Output of a DFT surrogate (not simulated directly):

Ba3Sc4O9 (R-3m, #166), substitutional Ti on the Ba site / ML-hybrid DFT (HSE06) (remark: further charges may be stable) / (1+/0) thermodynamic transition level above the valence band edge: 3.8 eV
SrSi2B2O8 (Pnma), interstitial H / ML-hybrid DFT (HSE06) (remark: further charges may be stable) / (1+/0) thermodynamic transition level above the valence band edge: 4.7 eV
Bi6HfO8(PO4)2 (C2, #5), substitutional Sn on the Bi site / ML-r2SCAN with HSE06 band edges (remark: further charges may be stable) / (1+/0) thermodynamic transition level above the valence band edge: 1.9 eV
CuGa3As2Te2 (P-4m2, #115), substitutional Si on the Ga site / ML-r2SCAN+rVV10 with HSE06 band edges (remark: further charges may be stable) / (1+/0) thermodynamic transition level above the valence band edge: 0.9 eV
rock-salt MgO, substitutional Cr on the Mg site / ML-hybrid DFT (HSE06) (remark: further charges may be stable) / (1+/0) thermodynamic transition level above the valence band edge: 4.0 eV
CsNaTe (P4/nmm, #129), substitutional F on the Te site / ML-DD-RSH-CAM (remark: further charges may be stable) / (1+/0) thermodynamic transition level above the valence band edge: 2.8 eV
Na2CaTaAs3 (Pnma, #62), Na interstitial / ML-r2SCAN+rVV10 with HSE06 band edges (remark: further charges may be stable) / (1+/0) thermodynamic transition level above the valence band edge: 1.3 eV
Ta2O5 (C2/m, #12), Li at an interstitial site / ML-hybrid DFT (HSE06) (remark: further charges may be stable) / (1+/0) thermodynamic transition level above the valence band edge: 4.2 eV
BaYAgSe3 (Cmcm), Zr on Y's site / ML-r2SCAN+rVV10 with HSE06 band edges (remark: further charges may be stable) / (1+/0) thermodynamic transition level above the valence band edge: 1.5 eV
HgGa2S4 (I-4), S on Hg's site / ML-hybrid DFT (HSE06) (remark: further charges may be stable) / (1+/0) thermodynamic transition level above the valence band edge: 0.8 eV
BaGeO3 (P212121), Sb on Ge's site / ML-DD-RSH-CAM (remark: further charges may be stable) / (1+/0) thermodynamic transition level above the valence band edge: 5.3 eV
HgCd3Te4 (P-43m, #215), substitutional Ca on the Hg site / ML-r2SCAN+rVV10 with HSE06 band edges (remark: further charges may be stable) / (1+/0) thermodynamic transition level above the valence band edge: 0.0 eV